Estimates for ideal, clean interfaces

At the ML-predicted r2SCAN+rVV10 level, I41/a ZrGeO4(001) on F-43m BAs(100) shows a work of separation of 1.16 J/m^2.

At the ML-predicted r2SCAN+rVV10 level, P63/mmc Ru(0001) on P3221 SiO2(10-11) (remark: this method failed a lab check: work of separation) shows a work of separation of 2.36 J/m^2.

At the ML-predicted r2SCAN+rVV10 level, Be(0001) [P6₃/mmc] on top of GaGeTe(0001) [R3̄m] (remark: this method failed a lab check: work of separation) shows a work of separation of 0.3 J/m^2.

According to ML-predicted r2SCAN+rVV10, K₂PdCl₄(111) [P4/mmm] on top of AgBr(100) [Fm3̄m] has a work of separation of 0.34 J/m^2.

According to ML-predicted r2SCAN+rVV10, Hf₂Ge(101) [I4/mcm] on top of ZnO(101̄0) [P6₃mc] (remark: this method failed a lab check: work of separation) has a work of separation of 2.29 J/m^2.

According to ML-predicted r2SCAN+rVV10, Pm-3m Ni3Si(110) on P42/mnm MoO2(101) has a work of separation of 2.75 J/m^2.

At the ML-predicted r2SCAN+rVV10 level, YSi(010) [Cmcm] on top of Ag(110) [Fm3̄m] shows a work of separation of 2.3 J/m^2.

At the ML-predicted r2SCAN+rVV10 level, ScAl₃(110) [Pm3̄m] on top of CsS(011) [Immm] (remark: this method failed a lab check: work of separation) shows a work of separation of 0.93 J/m^2.

At the ML-predicted r2SCAN+rVV10 level, I-4m2 KGa3(112) on Fm-3m KCl(100) shows a work of separation of 0.31 J/m^2.

At the ML-predicted r2SCAN+rVV10 level, Pd(111) [Fm3̄m] on top of LiPb(101̄1) [R3̄m] shows a work of separation of 2.56 J/m^2.

At the ML-predicted r2SCAN+rVV10 level, NdOBr(001) [P4/nmm] on top of PbSe(100) [Fm3̄m] shows a work of separation of 0.25 J/m^2.

According to ML-predicted r2SCAN+rVV10, ScRh₃(110) [Pm3̄m] on top of CoGa(110) [Pm3̄m] has a work of separation of 4.12 J/m^2.

According to ML-predicted r2SCAN+rVV10, Rh₂P(110) [Fm3̄m] on top of NaI(110) [Fm3̄m] (remark: this method failed a lab check: work of separation) has a work of separation of 0.65 J/m^2.

At the ML-predicted r2SCAN+rVV10 level, Pm-3m PrMg(100) on Fm-3m La(100) shows a work of separation of 1.56 J/m^2.

According to ML-predicted r2SCAN+rVV10, Nb(100) [Im3̄m] on top of HfGe₂(010) [Cmcm] has a work of separation of 3.73 J/m^2.

At the ML-predicted r2SCAN+rVV10 level, In₆WO₁₂(0001) [R3̄] on top of CaO₂H₂(0001) [P3̄m1] shows a work of separation of 0.48 J/m^2.

According to ML-predicted r2SCAN+rVV10, P4/mcc NbTe4(111) on P6322 Ni3N(0001) has a work of separation of 2.36 J/m^2.

At the ML-predicted r2SCAN+rVV10 level, W₂C(101) [Pbcn] on top of InTe(110) [Fm3̄m] shows a work of separation of 2.25 J/m^2.

According to ML-predicted r2SCAN+rVV10, Os(101̄0) [P6₃/mmc] on top of K₂Se(110) [Fm3̄m] (remark: this method failed a lab check: work of separation) has a work of separation of 1.17 J/m^2.

According to ML-predicted r2SCAN+rVV10, TiS₃(001) [P2₁/m] on top of GaAs(110) [F4̄3m] has a work of separation of 0.24 J/m^2.

At the ML-predicted r2SCAN+rVV10 level, P63/mmc Hf3Al3C5(0001) on R-3m SrCN2(01-12) (remark: this method failed a lab check: work of separation) shows a work of separation of 1.33 J/m^2.

At the ML-predicted r2SCAN+rVV10 level, R-3m LiPb(11-20) on P6222 NbGe2(10-10) shows a work of separation of 1.58 J/m^2.

According to ML-predicted r2SCAN+rVV10, Cu₂CdSiTe₄(103) [I4̄2m] on top of Li₂PdO₂(001) [Immm] has a work of separation of 0.42 J/m^2.

According to ML-predicted r2SCAN+rVV10, MgAg(111) [Pm3̄m] on top of MoS₂(0001) [R3m] (remark: this method failed a lab check: work of separation) has a work of separation of 0.88 J/m^2.